Rough figures, taken from calculations and perturbed at random.

For the change in electron Schottky barrier height for an amorphous Ti0.50Si0.50 contact on Si (sample 1) with Se at void site 2 of the film, next to 2 Ti and 6 Si atoms, the approximate r2SCAN (VASP, relaxed, cutoff ev: 420, datasets: semicore) value is 0.1 eV.
Density functional theory with approximate r2SCAN (VASP, relaxed) puts the change in electron Schottky barrier height for the As_Si defect coordinated to 3 Ge and 1 Si at site 1 in plane 1 of Si0.5Ge0.5/a-Ti0.50(Si,Ge)0.50 junction sample 15 at about -0.26 eV.
In the approximate HSE06 with spin–orbit coupling description of P for Ge in the film (site 6, with 7 Ti and 2 Si as neighbours) at a contact of amorphous Ti0.62(Si,Ge)0.38 on Si0.5Ge0.5, sample 4, the change in electron Schottky barrier height is -0.03 eV.
At the approximate HSE06 with spin–orbit coupling level, the change in electron Schottky barrier height for Se for Si in plane 1 (site 3, with 6 Ti and 2 Si as neighbours) at a contact of amorphous Ti0.50Si0.50 on Si, sample 11 is about -0.12 eV.
The approximate r2SCAN (VASP, relaxed, force limit: 0.01) number for the change in electron Schottky barrier height of Ga for Ge in the film (site 11, with 5 Ti, 2 Ge and 1 Si as neighbours) at a contact of amorphous Ti0.50(Si,Ge)0.50 on Si0.5Ge0.5, sample 11 is -0.1 eV.
We consider S substituting for Si in plane 2 (site 1, 4 Si neighbors) at the a-Ti0.50Si0.50/Si interface, sample 23, for which the approximate r2SCAN (VASP, relaxed) change in electron Schottky barrier height is about -0.45 eV.
For S for Ge in the film (site 1, with 3 Ti, 1 Ge and 3 Si as neighbours) at a contact of amorphous Ti0.50(Si,Ge)0.50 on Si0.5Ge0.5, sample 21, the change in electron Schottky barrier height at the approximate r2SCAN (VASP, relaxed) level of theory is about 0.11 eV.
Note on As_Si in the film at the a-Ti0.50Si0.50/Si interface (sample 11, site 7, neighbors: 5 Ti, 3 Si): change in electron Schottky barrier height with approximate r2SCAN (Ansatz, on VASP's structure) is about -0.15 eV.
